The following values are all machine-learning estimates of the named functional's results, rather than calculations or measurements. Some random noise has been added.

The short answer is that the surrogate HSE06 defect binding energy (pair and separate parts all uncharged, positive means bound) for Re at a site normally held by Zr and a vacancy on the Si sublattice side by side in zircon, ZrSiO4 is 4.06 eV.
For the pairing energy (isolated neutral defects minus neutral pair, positive if bound) for an interstitial Ti atom paired with Pd on the Si sublattice at nearest-neighbour distance in ZrSiO4, the surrogate HSE06 value is about 8.8 eV.
The table lists the surrogate HSE06 binding energy (energy released when two neutral defects form a neutral pair) for an extra Zn atom between lattice sites adjacent to the Co interstitial in SnO2 (P42/mnm) as -0.74 eV.
System: a complex of the Te_P substitutional defect and Ca on the Ga sublattice at nearest-neighbour separation in GaP; functional: surrogate HSE06; binding energy (neutral pair relative to its separate neutral parts, positive if bound): 2.49 eV.
Modelling the nearest-neighbour pair of a vacant In site and Au substituting for In in InP (F-43m) (remark: all defects neutral) with surrogate HSE06, one finds that the defect-defect binding energy is -0.10 eV.
Method: surrogate HSE06; property: pair binding energy (energy of the isolated neutral defects minus that of the neutral pair); structure: the nearest-neighbour pair of a vacancy on the O sublattice and Ga occupying one Sc site in bixbyite Sc2O3; value: 0.77 eV.
What does surrogate HSE06 give for the neutral-pair binding energy (positive when the pair is more stable than its separate neutral parts) of a defect pair in α-Al2O3 with Ru at a site normally held by Al next to Al at an interstitial site? about 3.5 eV.
If surrogate HSE06 is used for C occupying one Cu site and the Ni_Cu substitutional defect in adjacent positions in the cuprite Cu2O lattice (remark: all defects neutral), the resulting pairwise binding energy is 1.0 eV.
